Machine-learning estimates for real and hypothetical materials (not calculations)

[ML-r2SCAN+D3] amorphous germanium-silicon-antimony-tellurium-sulfur (15 at.% Ge, 7 at.% Si, 7 at.% Sb, 31 at.% Te and 40 at.% S) (remark: a learned potential made the glass): predicted energy gap excluding band tails = 1.5 eV
[ML-HSE06] N4 Sn3 (P6_3/m), O_N (remark: further charges may be stable): donor level (+/0) above Ev = 1.8 eV
[ML-r2SCAN+rVV10 with HSE06 band edges] scandium (0001)/bismuth telluride monolayer junction (remark: this method failed a lab check): n-type barrier height = -0.7 eV
[ML-r2SCAN+rVV10] tin (101)/germanium monosulfide monolayer junction: unrelaxed W_sep = 0.5 J m⁻²